# A fitted model's guesses (not simulated directly)

Compound  Symmetry  Functional  Result
CoAgPd6  I4/mmm, no. 139  ML-r²SCAN  spin polarisation at Fermi level -55 %
ZrPt5  Cmmm  ML-r²SCAN  elastic constant (C11) 325 GPa
C14H10CoN6O4  Cc  ML-r²SCAN+rVV10  elastic constant (C66) 5.9 GPa
MoPt6Al5  R-3, no. 148  ML-r²SCAN  colour CIELAB (L*) 78.8
FeGeH2Br2  P-6m2, no. 187  ML-r²SCAN+SOC  valence spin splitting 13.89 meV
Ca3Pt2Zn9  Pnna, no. 52  ML-r²SCAN  Poisson ratio 0.320
HfTaInC  P63mc  ML-r²SCAN  density 12.3 g/cm³
Rb6SrZrAl3B3Se15  P1, no. 1  ML-r²SCAN  distance to the next conduction band 0.09 eV
ordered K0.5Na0.5Ni2H7Pt2  I4/mmm, no. 139  ML-r²SCAN  magnetisation 0.010 T
PdF2-type ZnF2  -  ML-HSE  predicted band gap with spin-orbit coupling 6.06 eV
Cs3InI4  Cmmm, no. 65  ML-r²SCAN+rVV10 shifted to the HSE06 gap  refractive index at 589 nm 1.93
Ag9Te8  Fm-3m, no. 225  ML-r²SCAN  states at Fermi level 0.581 per eV per atom
Ba2GaGeP  P21/m  ML-r²SCAN+rVV10  elastic constant (C33) 54 GPa
CaS(100)/Li3P(10-10) heterojunction, fit 2  -  ML-r²SCAN+rVV10 with HSE06 band edges  conduction offset (film less substrate) 0.42 eV
Ti4Co5Ni6AgPd3  F-43m, no. 216  ML-r²SCAN  interband ε2 (1.25 eV) 40.2
Ba4SrBe2HgO8  P2_1/c, no. 14  ML-r²SCAN+rVV10  predicted least direct gap 3.05 eV